Neither calculated nor measured, every value below is a machine-learned model's estimate of what the named method would find. Some random noise has been added.

For HfSiO4 containing Ge substituting for Hf and interstitial O as nearest neighbours, ML-HSE06 gives the pair stabilization energy (energy saved by combining two neutral defects into a neutral complex) as 0.7 eV.
Applied to a pair of adjacent defects in GeO2 (P3121) comprising an interstitial vanadium atom and As substituting for O (remark: all defects neutral), ML-HSE06 gives the defect-defect binding energy as about 3.5 eV.
Checked the ML-HSE06 complex binding energy (sum of the two neutral formation energies minus that of the neutral pair) for substitutional Te on the Se site with Sr at a site normally held by Zn as its nearest neighbour in ZnSe and got about 0.4 eV.
At the ML-HSE06 level, the neutral-state binding energy for the nearest-neighbour configuration of Pd on the Ga sublattice and the Sb vacancy in GaSb is about 1.67 eV.
